Estimated by a model fitted to DFT

Crystal & Symmetry & System & Theory & Remark & Result \\
\hline
zinc-blende ZnS & - & diffusion of Zn-site Sr via Zn vacancies, q=-2 & estimated hybrid DFT (HSE06) & - & migration barrier 1.87 eV \\
4H-carborundum & - & Fe-S pair ($\mathrm{Fe_{Si}}$–$\mathrm{S_{C}}$) & ML-estimated hybrid DFT (HSE06) & - & complex binding energy for neutral pair from neutral constituents (positive if bound) 3.87 eV \\
germanium (Ge) & - & Fe-N pair ($\mathrm{Fe_{Ge}}$–$\mathrm{N_{Ge}}$) & estimated hybrid DFT (HSE06) & - & complex binding energy for Fermi level at the valence band maximum (positive if bound) 0.74 eV \\
diamond cubic Si & Fd-3m & interstitial Co next to interstitial Cu & ML-estimated hybrid DFT (HSE06) & - & complex binding energy for Fermi level in the middle of the gap (positive if bound) -0.17 eV \\
gallium monoarsenide (GaAs) & - & Be-Ta pair ($\mathrm{Be_{Ga}}$–$\mathrm{Ta_{Ga}}$) & ML-estimated hybrid DFT (HSE06) & - & complex binding energy for Fermi level at the valence band maximum (positive if bound) 0.52 eV \\
ZrO2 & P21/c & Pt migration by the interstitial mechanism, monoclinic, charge +4 & surrogate DFT (r2SCAN) & - & migration barrier 3.46 eV \\
monoclinic HfO2 & P21/c & Ta on Hf's site next to interstitial C & surrogate hybrid DFT (HSE06) & - & complex binding energy for $\mathrm{Ta_{Hf}}^{•}$ + $\mathrm{C_{i}}^{••}$ -> ($\mathrm{Ta_{Hf}}$–$\mathrm{C_{i}}$)$^{•••}$ (positive if bound) -0.08 eV \\
rhombohedral lithium metatantalate & - & $\mathrm{W_{i}}$ migration, q=+2 & surrogate hybrid DFT (HSE06) & - & migration barrier 2.06 eV \\
wurtzite beryllium monoxide & P6$_3$mc, hexagonal & Cl-Cu pair ($\mathrm{Cl_{i}}$–$\mathrm{Cu_{i}}$) & surrogate hybrid DFT (HSE06) & - & complex binding energy for $\mathrm{Cl_{i}}^{•}$ + $\mathrm{Cu_{i}}^{••}$ -> ($\mathrm{Cl_{i}}$–$\mathrm{Cu_{i}}$)$^{•••}$ (positive if bound) -1.07 eV \\
monoclinic gallium sesquioxide & - & Cl-Te pair ($\mathrm{Cl_{O}}$–$\mathrm{Te_{O}}$) & estimated hybrid DFT (HSE06) & - & complex binding energy for $\mathrm{Cl_{O}}^{•}$ + $\mathrm{Te_{O}}^{••••}$ -> ($\mathrm{Cl_{O}}$–$\mathrm{Te_{O}}$)$^{•••••}$ (positive if bound) -0.77 eV \\
HfSiO4 & I41/amd & Fe on Si's site next to Sn on Hf's site & ML-predicted hybrid DFT (HSE06) & shallow levels aren't counted & (2−/4−) defect level above the top of the valence band 5.91 eV \\
2H-moly disulfide & - & Zn-vacancy pair ($\mathrm{Zn_{Mo}}$–$\mathrm{V_{S}}$) & surrogate hybrid DFT (HSE06) & shallow levels aren't counted & (0/−) defect level above the top of the valence band 0.49 eV \\
corundum aluminum(III) oxide & - & $\mathrm{Pd_{i}}$ migration, q=+1 & surrogate hybrid DFT (HSE06) & - & migration barrier 1.97 eV \\
aluminium nitride (AlN) & - & Mn-N pair ($\mathrm{Mn_{Al}}$–$\mathrm{N_{i}}$) & ML-hybrid DFT (HSE06) & - & complex binding energy for neutral pair from neutral constituents (positive if bound) 1.7 eV \\
La2O3 & P-3m1 & Sr migration by the interstitial mechanism, hexagonal, charge +2 & ML-predicted DFT (r2SCAN) & - & migration barrier 1.49 eV \\
indium monophosphide (InP) & - & Cu-Zn pair ($\mathrm{Cu_{In}}$–$\mathrm{Zn_{In}}$) & surrogate hybrid DFT (HSE06) & - & complex binding energy for neutral pair from neutral constituents (positive if bound) 0.33 eV \\
gallium mononitride (GaN) & - & Sn-W pair ($\mathrm{Sn_{Ga}}$–$\mathrm{W_{Ga}}$) & ML-predicted hybrid DFT (HSE06) & shallow levels aren't counted & (3+/2+) defect level below the bottom of the conduction band 1.82 eV \\
disilicon dinitride oxide (Si$_2$N$_2$O) & Cmc2$_1$, orthorhombic & Cl-F pair ($\mathrm{Cl_{N}}$–$\mathrm{F_{i}}$) & ML-hybrid DFT (HSE06) & - & complex binding energy for $\mathrm{Cl_{N}}$′ + $\mathrm{F_{i}}$′ -> ($\mathrm{Cl_{N}}$–$\mathrm{F_{i}}$)′′ (positive if bound) 1.33 eV \\
garnet Y$_3$Al$_5$O$_{12}$ & - & $\mathrm{Pd_{i}}$ migration, q=+2 & estimated DFT (r2SCAN) & - & migration barrier 0.99 eV \\
ceria (CeO2) & Fm-3m & La on Ce's site next to interstitial Ni & surrogate hybrid DFT (HSE06) & - & complex binding energy for neutral pair from neutral constituents (positive if bound) 2.5 eV \\
C-type yttrium sesquioxide & - & Cl-vacancy pair ($\mathrm{Cl_{O}}$–$\mathrm{V_{O}}$) & estimated hybrid DFT (HSE06) & shallow levels aren't counted & (3+/2+) defect level above the top of the valence band 3.03 eV \\
bixbyite diindium trioxide & - & Cl-C pair ($\mathrm{Cl_{O}}$–$\mathrm{C_{i}}$) & ML-estimated hybrid DFT (HSE06) & shallow levels aren't counted & (3+/+) defect level above the top of the valence band 2 eV \\
β-trisilicon tetranitride & - & Ga-Sn pair ($\mathrm{Ga_{Si}}$–$\mathrm{Sn_{Si}}$) & ML-hybrid DFT (HSE06) & shallow levels aren't counted & (0/−) defect level above the top of the valence band 0.64 eV \\
alpha-quartz silicon(IV) oxide & - & P-Li pair ($\mathrm{P_{O}}$–$\mathrm{Li_{i}}$) & ML-predicted hybrid DFT (HSE06) & shallow levels aren't counted & (2+/+) defect level above the top of the valence band 1.7 eV \\
zinc monoxide (ZnO) & - & Ge-N pair ($\mathrm{Ge_{Zn}}$–$\mathrm{N_{i}}$) & ML-predicted hybrid DFT (HSE06) & - & complex binding energy for $\mathrm{Ge_{Zn}}^{••}$ + $\mathrm{N_{i}}$′ -> ($\mathrm{Ge_{Zn}}$–$\mathrm{N_{i}}$)$^{•}$ (positive if bound) 1.64 eV \\
fluorite calcium difluoride & - & Hf-Co pair ($\mathrm{Hf_{Ca}}$–$\mathrm{Co_{i}}$) & ML-predicted hybrid DFT (HSE06) & - & complex binding energy for $\mathrm{Hf_{Ca}}^{••}$ + $\mathrm{Co_{i}}^{•}$ -> ($\mathrm{Hf_{Ca}}$–$\mathrm{Co_{i}}$)$^{•••}$ (positive if bound) -0.57 eV \\
ordered Hf$_{0.5}$Zr$_{0.5}$O$_2$ & Pc, monoclinic & As-Re pair ($\mathrm{As_{Zr}}$–$\mathrm{Re_{Hf}}$), ordered alloy & surrogate hybrid DFT (HSE06) & - & complex binding energy for $\mathrm{As_{Zr}}^{•}$ + $\mathrm{Re_{Hf}}^{••}$ -> ($\mathrm{As_{Zr}}$–$\mathrm{Re_{Hf}}$)$^{•••}$ (positive if bound) 0.14 eV \\
tetragonal strontium titanium trioxide & - & Be-W pair ($\mathrm{Be_{Sr}}$–$\mathrm{W_{Ti}}$) & estimated hybrid DFT (HSE06) & - & complex binding energy for Fermi level in the middle of the gap (positive if bound) 0.23 eV \\
rutile titanium(IV) oxide & - & Te-vacancy pair ($\mathrm{Te_{O}}$–$\mathrm{V_{Ti}}$) & surrogate hybrid DFT (HSE06) & - & complex binding energy for $\mathrm{Te_{O}}^{••••}$ + $\mathrm{V_{Ti}}^{×}$ -> ($\mathrm{Te_{O}}$–$\mathrm{V_{Ti}}$)$^{••••}$ (positive if bound) 4.48 eV \\
rhombohedral perovskite lanthanum aluminium oxide & - & Mg-Nb pair ($\mathrm{Mg_{Al}}$–$\mathrm{Nb_{Al}}$) & estimated hybrid DFT (HSE06) & - & complex binding energy for $\mathrm{Mg_{Al}}^{×}$ + $\mathrm{Nb_{Al}}^{••}$ -> ($\mathrm{Mg_{Al}}$–$\mathrm{Nb_{Al}}$)$^{••}$ (positive if bound) 0.21 eV \\
zinc-blende boron nitride & - & $\mathrm{Au_{i}}$ migration, q=+1 & ML-estimated hybrid DFT (HSE06) & - & migration barrier 1.64 eV \\
zinc telluride (ZnTe) & - & Si-Si pair ($\mathrm{Si_{Zn}}$–$\mathrm{Si_{Zn}}$) & ML-predicted hybrid DFT (HSE06) & - & complex binding energy for neutral pair from neutral constituents (positive if bound) 0.59 eV \\